Estimated by a model fitted to DFT

## ZrMo2(110) on top of trigonal Si3N4(10-10)
ML-r²SCAN+rVV10 results
remark: this method failed a lab check: work of separation
ideal work of separation: 3.8 J m-2

## TiGe2(010) on top of Ti2C(100)
ML-r²SCAN+rVV10 results
ideal work of separation: 2.4 J m-2

## ZrOS(110) on top of LaOF(100)
ML-r²SCAN+rVV10 results
ideal work of separation: 2 J m-2

## Ti5Te4(110) on top of Bi2Te2Se(0001)
ML-r²SCAN+rVV10 results
remark: this method failed a lab check: work of separation
ideal work of separation: 0.4 J m-2

## Fm-3m LaTe(100) on Pm-3m HfRu(100)
ML-r²SCAN+rVV10 results
ideal work of separation: 2.9 J m-2

## PtO2(010) on top of c-BN(110)
ML-r²SCAN+rVV10 results
ideal work of separation: 2.2 J m-2

## PdHg(101) on top of SrAl4O7(100)
ML-r²SCAN+rVV10 results
remark: this method failed a lab check: work of separation
ideal work of separation: 0.6 J m-2

## ZrB12(110) on top of Ag(111)
ML-r²SCAN+rVV10 results
ideal work of separation: 2.2 J m-2

## SrPd5(10-10) on top of AgScO2(0001)
ML-r²SCAN+rVV10 results
remark: this method failed a lab check: work of separation
ideal work of separation: 2.2 J m-2

## Fm-3m Ni(111) on I4/mmm HfH2(101)
ML-r²SCAN+rVV10 results
ideal work of separation: 3.6 J m-2

## Cmcm TaB(010) on R3m BaTiO3(11-20)
ML-r²SCAN+rVV10 results
remark: this method failed a lab check: work of separation
ideal work of separation: 2.7 J m-2

## Pd4Se(100) on top of DyH2(110)
ML-r²SCAN+rVV10 results
ideal work of separation: 3.1 J m-2